Surrogate-model predictions

With ML-predicted r2SCAN, we obtain for As(O) diffusing via V(O) in charge state +1 in tetragonal ZrO2 a long-range migration barrier of 2.18 eV.

Calculations on vacancy-mediated Re diffusion in Ge [Fd-3m] (diamond-cubic, on Ge's site, paired with a vacancy of Ge, charge -1) with ML-predicted r2SCAN yield a migration barrier of 1.86 eV.

With ML-predicted r2SCAN, we obtain for Cr_N bound to a nearest-neighbour N vacancy in WC-type TaN a migration barrier of 4.83 eV.

Calculations on C on O moving with a neighbouring V_O in charge state +2 in Ga2O3 (β-phase) with estimated r2SCAN yield a hopping barrier for long-range diffusion of 2.32 eV.

With ML-estimated r2SCAN, we obtain for Sn-site Cu with an adjacent Sn vacancy in charge state -6 in rutile SnO2 an activation energy for migration of 1.77 eV.

Calculations on interstitially diffusing Ta carrying total charge +2 in zinc-blende GaAs with ML-estimated r2SCAN yield a rate-limiting migration barrier of 1.8 eV.

Calculations on Zr migration by the interstitial mechanism in Si [Fd-3m] (diamond-cubic, charge +4) with ML-HSE06 yield an energy barrier for diffusion (excluding formation) of 1.77 eV.

With ML-predicted r2SCAN, we obtain for interstitial ruthenium diffusion in BAs [F-43m] (zinc-blende, charge 0) a hopping barrier for long-range diffusion of 1.89 eV.

Calculations on P on the Ga site paired with a Ga vacancy [-1] in zinc-blende GaSb with surrogate r2SCAN yield a long-range migration barrier of 1.99 eV.

Calculations on diffusing Cr interstitials carrying total charge +1 in ZnO (wurtzite) with ML-r2SCAN yield a migration barrier of 0.64 eV.

With estimated r2SCAN, we obtain for mobile interstitial N with charge +1 in garnet Y3Al5O12 a long-range migration barrier of 1.1 eV.

Calculations on interstitial Ag atoms with charge +1 in C [Fd-3m] (diamond-cubic) with ML-predicted r2SCAN yield a migration barrier of 2.9 eV.

With surrogate r2SCAN, we obtain for vacancy-mediated Te_N (V_N partner) with charge +2 in GaN (wurtzite) a migration barrier of 4.22 eV.

With ML-estimated r2SCAN, we obtain for Mn migration by the interstitial mechanism in SiC [P63mc] (4H, charge 0) a kinetic barrier to long-range diffusion of 2.38 eV.

Calculations on Cu(i) carrying total charge 0 in HfSiO4 (zircon-type) with ML-predicted r2SCAN yield a migration energy of 0.16 eV.

Calculations on the -1 state of Re on the Al site paired with a Al vacancy in AlN [P63mc] (wurtzite) with surrogate HSE06 yield a long-range migration barrier of 3.14 eV.

Calculations on Si-site I with an adjacent Si vacancy in orthorhombic NiSi with ML-r2SCAN yield a migration barrier of 1.86 eV.

Calculations on Ti-site Ba with an adjacent Ti vacancy in TiN [Fm-3m] (rock-salt) with estimated r2SCAN yield a rate-limiting migration barrier of 3.92 eV.

Calculations on interstitial W carrying total charge +3 in AlAs (zinc-blende) with ML-estimated HSE06 yield a diffusion barrier of 1.87 eV.

With estimated r2SCAN, we obtain for the Zr interstitial in charge state 0 in La2O3 (hexagonal) a migration barrier of 1.13 eV.

With surrogate r2SCAN, we obtain for the Pd_Zr–V_Zr complex in ZrN [Fm-3m] (rock-salt) a migration barrier of 3.22 eV.

With ML-predicted r2SCAN, we obtain for the +2 state of Ni atom at an interstitial site in MoS2 [P63/mmc] (bulk 2H) a migration barrier of 1.09 eV.

Calculations on carbon migration by the interstitial mechanism in ZnTe [F-43m] (zinc-blende, charge -2) with ML-estimated r2SCAN yield a long-range migration barrier of 0.77 eV.

With ML-HSE06, we obtain for Mn on interstitial sites [+2] in rhombohedral YOF a migration barrier of 1.36 eV.